Estimated by a model fitted to DFT

Task: estimate the ML-r²SCAN+rVV10 result for I-42d CuGaS2(110) on C2/m CuNbO3(110).
Answer: work of separation 0.72 J/m²

Q: What does ML-r²SCAN+rVV10 give for Pnnm CrB4(100) on P-4m2 AlGaAs2(100) [zincblende (110)] (remark: this method failed a lab check: work of separation)?
A: The work of separation is 2.32 J/m².

Task: estimate the ML-r²SCAN+rVV10 result for Ta2Si(112) (I4/mcm) on top of TiTc(111) (Pm-3m).
Answer: work of separation 5 J/m²

Task: estimate the ML-r²SCAN+rVV10 result for Ag3Sn(001) (Pmmn) on top of YPO4(110) (I4_1/amd) (remark: this method failed a lab check: work of separation).
Answer: work of separation 0.47 J/m²

Task: estimate the ML-r²SCAN+rVV10 result for Ba2In2O5(100) (Ima2) on top of GeTe(100) (Fm-3m).
Answer: work of separation 1.76 J/m²

Task: estimate the ML-r²SCAN+rVV10 result for Rh(111) (Fm-3m) on top of Pd4Se(100) (P-42_1c).
Answer: work of separation 3.57 J/m²

Q: What does ML-r²SCAN+rVV10 give for LiI(100) (Fm-3m) on top of OsAl2(001) (I4/mmm)?
A: The work of separation is 0.37 J/m².

Q: What does ML-r²SCAN+rVV10 give for V3B2(100) (P4/mbm) on top of TaRuSb(110) (F-43m) (remark: this method failed a lab check: work of separation)?
A: The work of separation is 3.88 J/m².

Task: estimate the ML-r²SCAN+rVV10 result for Pm-3m CuAu3(111) on P4/mmm BaNb7O9(001).
Answer: work of separation 1.21 J/m²

Task: estimate the ML-r²SCAN+rVV10 result for Pm-3m Ba3SnO(100) on Fm-3m YB12(110).
Answer: work of separation 1.89 J/m²

Task: estimate the ML-r²SCAN+rVV10 result for PtIn2(110) (Fm-3m) on top of Bi2O2S(110) (Pnnm) (remark: this method failed a lab check: work of separation).
Answer: work of separation 0.62 J/m²

Task: estimate the ML-r²SCAN+rVV10 result for the interface between NiAl(110) and NaTaO3(001) (remark: this method failed a lab check: a work of adhesion's change between two substrates).
Answer: work of separation 1.06 J/m²

Q: What does ML-r²SCAN+rVV10 give for LaCuOSe(102) (P4/nmm) on top of AgLaOS(102) (P4/nmm)?
A: The work of separation is 1.59 J/m².

Q: What does ML-r²SCAN+rVV10 give for Im-3m K(110) on P63/mmc AlTi4N3(0001)?
A: The work of separation is 1.07 J/m².

Q: What does ML-r²SCAN+rVV10 give for YMg(100) (Pm-3m) on top of BaHCl(001) (P4/nmm) (remark: this method failed a lab check: work of separation)?
A: The work of separation is 0.52 J/m².

Task: estimate the ML-r²SCAN+rVV10 result for Nb2AlC(10-10) (P6_3/mmc) on top of Te(10-10) (P3_121) (remark: this method failed a lab check: work of separation).
Answer: work of separation 1.88 J/m²

Q: What does ML-r²SCAN+rVV10 give for Ti5Si4(001) (P4_12_12) on top of Mo3Ge(100) (Pm-3n)?
A: The work of separation is 4.76 J/m².

Q: What does ML-r²SCAN+rVV10 give for YSi(111) (Cmcm) on top of Ti3AlN(110) (Pm-3m)?
A: The work of separation is 2.8 J/m².

Q: What does ML-r²SCAN+rVV10 give for Mo(100) (Im-3m) on top of Ni(111) (Fm-3m)?
A: The work of separation is 4.92 J/m².

Q: What does ML-r²SCAN+rVV10 give for P63/mmc Ru(0001) on Pnma SrCaGe(001) (remark: this method failed a lab check: work of separation)?
A: The work of separation is 2.25 J/m².

Q: What does ML-r²SCAN+rVV10 give for Fm-3m Pd(110) on I4/mmm La2BiO2(103)?
A: The work of separation is 2.21 J/m².

Q: What does ML-r²SCAN+rVV10 give for I4/mcm Mo2B(001) on Pmc21 AlInN2(100) [wurtzite (11-20)] (remark: this method failed a lab check: work of separation)?
A: The work of separation is 3.49 J/m².

Q: What does ML-r²SCAN+rVV10 give for CoSn(10-10) (P6/mmm) on top of GaGeTe(0001) (R-3m) (remark: this method failed a lab check: work of separation)?
A: The work of separation is 0.75 J/m².

Q: What does ML-r²SCAN+rVV10 give for TaNi2(112) (I4/mmm) on top of TaB2(10-11) (P6/mmm)?
A: The work of separation is 4.24 J/m².

Q: What does ML-r²SCAN+rVV10 give for Cmc21 ZrGeTe4(010) on Pnma Sr2Sn(001)?
A: The work of separation is 0.96 J/m².

Task: estimate the ML-r²SCAN+rVV10 result for Fe(111) (Im-3m) on top of IrGe(011) (Pnma).
Answer: work of separation 3.41 J/m²

Task: estimate the ML-r²SCAN+rVV10 result for ScSe(100) (Fm-3m) on top of Nb2Se(001) (C2/m).
Answer: work of separation 0.88 J/m²

Task: estimate the ML-r²SCAN+rVV10 result for YGe3(010) (Cmcm) on top of Pt(111) (Fm-3m).
Answer: work of separation 4 J/m²

Task: estimate the ML-r²SCAN+rVV10 result for Pd3Te2(010) (Cmcm) on top of Mo2C(101) (Pbcn).
Answer: work of separation 3.15 J/m²

Q: What does ML-r²SCAN+rVV10 give for Nb3Au(110) (Pm-3n) on top of KLaS2(10-14) (R-3m) (remark: this method failed a lab check: work of separation)?
A: The work of separation is 1.51 J/m².

Q: What does ML-r²SCAN+rVV10 give for SiS2(110) (Ibam) on top of Sr3Ti2O7(001) (I4/mmm)?
A: The work of separation is 0.25 J/m².

Task: estimate the ML-r²SCAN+rVV10 result for Fe2B(001) (I4/mcm) on top of TbZn(110) (Pm-3m).
Answer: work of separation 3.5 J/m²